Learned estimates of DFT results for possibly hypothetical materials (not first-principles results).

When ScTi2Zn9 (space group P2/m) is calculated with ML-PBEsol+SOC, the electron-phonon resistivity at 300 K is 46.3 μΩ-cm.
We ran ML-r2SCAN on Sr3La9Ti12Fe8Ni4 (space group P-3m1) and found that its electron-phonon resistivity at 300 K is 114 μΩ-cm.
When Co2Al5 (space group P63/mmc) is calculated with ML-r2SCAN, the electron-phonon resistivity at 300 K is 27.7 μΩ-cm.
We ran ML-PBEsol+SOC on Ba12 In2 Pd4 Y1 (space group Fd-3m, cubic) and found that its electron-phonon resistivity at 300 K is 155 μΩ-cm.
When Ca1 O2 Pd1 Y4 (space group R32, rhombohedral) is calculated with ML-r2SCAN, the electron-phonon resistivity at 300 K is 100 μΩ-cm.
We ran ML-PBEsol on Hf3 In2 Mg6 N1 Nb1 Rh4 (space group Pmm2, orthorhombic) and found that its electron-phonon resistivity at 300 K is 53 μΩ-cm.
We ran ML-PBEsol+SOC on Sc1 Ti2 Zn2 (space group Cmcm, orthorhombic) and found that its electron-phonon resistivity at 300 K is 77 μΩ-cm.
When N3 S1 Zr4 (space group P63/mmc, hexagonal) is calculated with ML-r2SCAN, the electron-phonon resistivity at 300 K is 46.1 μΩ-cm.
When Cu3 In2 Li1 (space group Pn-3m, cubic) is calculated with ML-r2SCAN, the electron-phonon resistivity at 300 K is 6.9 μΩ-cm.
When Ga2 Sc1 (space group P4/mmm, tetragonal) is calculated with ML-r2SCAN, the electron-phonon resistivity at 300 K is 18.0 μΩ-cm.
When B1 Hf3 N3 Zr1 (space group R3m, rhombohedral) is calculated with ML-r2SCAN, the electron-phonon resistivity at 300 K is 20.2 μΩ-cm.
When Al8 Cr1 La1 Sc2 (space group Pmma, orthorhombic) is calculated with ML-PBEsol, the electron-phonon resistivity at 300 K is 48 μΩ-cm.
When SrLaCo2Si2 (space group P4mm) is calculated with ML-r2SCAN, the electron-phonon resistivity at 300 K is 35.7 μΩ-cm.
We ran ML-r2SCAN on InZn3 (space group P-6m2) and found that its electron-phonon resistivity at 300 K is 10.2 μΩ-cm.
We ran ML-PBEsol+SOC on Al3 Au1 Mg3 Pt3 (space group P-31m, trigonal) and found that its electron-phonon resistivity at 300 K is 10.9 μΩ-cm.
We ran ML-PBEsol on Ca1 N2 (space group Fd-3m, cubic) and found that its electron-phonon resistivity at 300 K is 49 μΩ-cm.
We ran ML-PBEsol on ScCu (space group P63/mmc) and found that its electron-phonon resistivity at 300 K is 48 μΩ-cm.
We ran ML-r2SCAN on C2 Cu1 Y2 (space group P4/mbm, tetragonal) and found that its electron-phonon resistivity at 300 K is 55 μΩ-cm.
We ran ML-PBEsol on Al3 Ga4 (space group I4/mmm, tetragonal) and found that its electron-phonon resistivity at 300 K is 5.8 μΩ-cm.
We ran ML-r2SCAN on Ba7Ag3 (space group P63mc) and found that its electron-phonon resistivity at 300 K is 200 μΩ-cm.
We ran ML-PBEsol on RuPd3Sr4 (space group Pmmm) and found that its electron-phonon resistivity at 300 K is 17.1 μΩ-cm.
We ran ML-r2SCAN on Co6 N1 Nb10 Si10 Th2 (space group P-6m2, hexagonal) and found that its electron-phonon resistivity at 300 K is 107 μΩ-cm.
We ran ML-r2SCAN on Re4FeSi (space group R-3m) and found that its electron-phonon resistivity at 300 K is 46.3 μΩ-cm.
We ran ML-r2SCAN on C3 Hf1 Zr2 (space group C2/m, monoclinic) and found that its electron-phonon resistivity at 300 K is 16.3 μΩ-cm.
When Fe1 Ta1 (space group Fd-3m, cubic) is calculated with ML-PBEsol+SOC, the electron-phonon resistivity at 300 K is 36.4 μΩ-cm.
When Hf3 Si1 (space group Pm-3m, cubic) is calculated with ML-PBEsol, the electron-phonon resistivity at 300 K is 61 μΩ-cm.
We ran ML-PBEsol on Ga5 Ni8 Sb4 Ti3 (space group P-6m2, hexagonal) and found that its electron-phonon resistivity at 300 K is 56 μΩ-cm.
When WC (space group Pm-3m) is calculated with ML-PBEsol+SOC, the electron-phonon resistivity at 300 K is 17.4 μΩ-cm.
We ran ML-PBEsol on Mg3MnSi2Ni3 (space group Cmm2) and found that its electron-phonon resistivity at 300 K is 38.7 μΩ-cm.
We ran ML-r2SCAN on Ge2 Ru1 (space group Pm-3n, cubic) and found that its electron-phonon resistivity at 300 K is 58 μΩ-cm.
When Ca1 Ni1 Si2 (space group Cmcm, orthorhombic) is calculated with ML-r2SCAN, the electron-phonon resistivity at 300 K is 18.9 μΩ-cm.
When Cu2 Pd5 Sc1 (space group Pbam, orthorhombic) is calculated with ML-PBEsol+SOC, the electron-phonon resistivity at 300 K is 9.8 μΩ-cm.